| Formula | Space group | System | Method | WF [eV] |
|---|---|---|---|---|
| RuRh3In4 | Cmmm | (110) surface | ML-r²SCAN+rVV10 | 4.46 |